Estimated by a model fitted to DFT

alpha-Al2O3, O-Na pair (O_i–Na_i); surrogate HSE06 hybrid DFT (remark: shallow levels aren't counted); (+1/+2) defect level below the bottom of the conduction band: 7.36 eV